Q: What does ML-r2SCAN+U give for CoAl3O6 (R3)?
A: The size of hydrostatic d is 0.26 pC/N.

Q: What does ML-DFT-HSE06 give for Zn4RuO6 (P3)?
A: The magnetic moment is 0.001 μB/atom.

Task: estimate the ML-DFT-r2SCAN result for Y2PtSc (P21/m).
Answer: resistivity times mean free path along worst axis 37.5 ×10⁻¹⁶ Ω m²

Task: estimate the ML-r2SCAN+rVV10 shifted to the HSE06 gap result for Ba3InTe4Br (I4/mcm).
Answer: onset of direct absorption at 10 per μm 3.19 eV